Properties predicted by machine learning (not calculations).

We ran ML-r²SCAN+rVV10 on amorphous Mg88W12 oxide (remark: a learned potential made the glass) and found that its mean bond length is 2.017 Å. We ran ML-r²SCAN+rVV10 on amorphous 43.7Ta2O5·34.8Y2O3·21.4TeO2 (remark: a learned potential made the glass) and found that its mean bond length is 2.128 Å. When a-La0.38Al0.34Zr0.28O0.704N0.624 is calculated with ML-r²SCAN+rVV10 (remark: a learned potential made the glass), the mean bond length is 2.241 Å. When amorphous Si71Al18Co11 oxide is calculated with ML-r²SCAN+rVV10 (remark: a learned potential made the glass), the mean bond length is 1.673 Å. We ran ML-r²SCAN+rVV10 on a-Ge8As37Se55 (remark: a learned potential made the glass) and found that its mean bond length is 2.424 Å. We ran ML-r²SCAN+rVV10 on a-Ge32Si29Se39 (remark: a learned potential made the glass) and found that its mean bond length is 2.396 Å. We ran ML-r²SCAN+rVV10 on amorphous Si36B35Al29 oxynitride with 48% N (remark: a learned potential made the glass) and found that its mean bond length is 1.668 Å. When a-Ga9Ge9Te82 is calculated with ML-r²SCAN+rVV10 (remark: a learned potential made the glass), the mean bond length is 2.736 Å. When amorphous Si73Nd27 oxide is calculated with ML-r²SCAN+rVV10 (remark: a learned potential made the glass), the mean bond length is 1.939 Å. When amorphous Zr50Sn33La11W6 alloy is calculated with ML-r2SCAN meta-GGA (remark: a learned potential made the glass), the mean bond length is 3.150 Å. We ran ML-r²SCAN+rVV10 on a-Si0.76Al0.24O1.716N0.11 (remark: a learned potential made the glass) and found that its mean bond length is 1.661 Å. When amorphous 29.9Al2O3·29.9HfO2·23.4SiO2·16.9WO3 is calculated with ML-r²SCAN+rVV10 (remark: a learned potential made the glass), the mean bond length is 1.867 Å. When amorphous Al61Ta22Zn17 oxide is calculated with ML-r²SCAN+rVV10 (remark: a learned potential made the glass), the mean bond length is 1.881 Å. We ran ML-r²SCAN+rVV10 on amorphous Al52Hf36Fe12 oxide (remark: a learned potential made the glass) and found that its mean bond length is 1.968 Å. We ran ML-r²SCAN+rVV10 on amorphous Si82Zr14Y4 oxynitride with 70% N (remark: a learned potential made the glass) and found that its mean bond length is 1.841 Å. When a-Mn9P10N81 is calculated with ML-r2SCAN meta-GGA (remark: a learned potential made the glass), the mean bond length is 1.923 Å. When amorphous Sn59In31Ga10 oxide is calculated with ML-r²SCAN+rVV10 (remark: a learned potential made the glass), the mean bond length is 2.083 Å. We ran ML-r²SCAN+rVV10 on a-Ge23Si9Se68 (remark: a learned potential made the glass) and found that its mean bond length is 2.356 Å. We ran ML-r²SCAN+rVV10 on a-Zr0.66B0.34O0.646N0.789 (remark: a learned potential made the glass) and found that its mean bond length is 2.027 Å. When amorphous Fe70Nb13Te13Hf4 oxide is calculated with ML-r²SCAN+rVV10 (remark: a learned potential made the glass), the mean bond length is 1.999 Å. We ran ML-r²SCAN+rVV10 on amorphous 85.1SiO2·10.3Al2O3·4.6B2O3 (remark: a learned potential made the glass) and found that its mean bond length is 1.624 Å. When a-Fe61Zr24N15 is calculated with ML-r2SCAN meta-GGA (remark: a learned potential made the glass), the mean bond length is 2.669 Å. We ran ML-r²SCAN+rVV10 on amorphous Si52B38Sr10 oxide (remark: a learned potential made the glass) and found that its mean bond length is 1.712 Å. We ran ML-r²SCAN+rVV10 on a-Si58N42 (ρ = 2.463 g/cm³) (remark: a learned potential made the glass) and found that its mean bond length is 1.941 Å. We ran ML-r2SCAN meta-GGA on a-Fe46Si24B5P25 (remark: a learned potential made the glass) and found that its mean bond length is 2.430 Å. We ran ML-r²SCAN+rVV10 on amorphous 61.1HfO2·16La2O3·16Ga2O3·6.9Al2O3 (remark: a learned potential made the glass) and found that its mean bond length is 2.155 Å. When a-Si0.81Zr0.19O0.428N1.048 is calculated with ML-r²SCAN+rVV10 (remark: a learned potential made the glass), the mean bond length is 1.832 Å. We ran ML-r²SCAN+rVV10 on amorphous Ba66N34 at 2.565 g/cm³ (remark: a learned potential made the glass) and found that its mean bond length is 2.754 Å. We ran ML-r²SCAN+rVV10 on amorphous Ge56Se35Te9 (remark: a learned potential made the glass) and found that its mean bond length is 2.523 Å. When amorphous 51.3In2O3·16.8La2O3·23TiO2·8.8Al2O3 is calculated with ML-r²SCAN+rVV10 (remark: a learned potential made the glass), the mean bond length is 2.178 Å. We ran ML-r²SCAN+rVV10 on amorphous Si22Ge19Te51Se8 (remark: a learned potential made the glass) and found that its mean bond length is 2.558 Å. We ran ML-r²SCAN+rVV10 on amorphous Hf at 2.484 g/cm³ (remark: a learned potential made the glass) and found that its mean bond length is 2.621 Å.